These calculated values have been blurred a little, so none is exact

With approximate HSE06, we obtain for a nearest-neighbor pair of Sr on the Hf site and F replacing an O atom in Hf0.5Zr0.5O2 in hafnia's polar orthorhombic form, with Hf and Zr in alternate (001) planes (remark: the host may rearrange around F_O–Sr_Hf(+2); the host may rearrange around Sr_Hf(+2)) a binding energy (positive if they attract) (Fermi level at the host's own trapped hole's level) of 0.06 eV.
With approximate HSE06, we obtain for an interstitial O atom as a nearest neighbour of an interstitial O atom in bixbyite In2O3 a location of ε(+2/+1) above the valence band edge of 1.3 eV.
With approximate r2SCAN, we obtain for Al migration by the interstitial mechanism in GeO2 (P42/mnm) (rutile, charge +3) a migration energy (along [0 0 1]) of 0.64 eV.
With approximate r2SCAN, we obtain for Sn_Si–V_Si pair [-1] in silicon (unpaired electrons: 1) a long-range migration barrier (in all three dimensions) of 1.44 eV.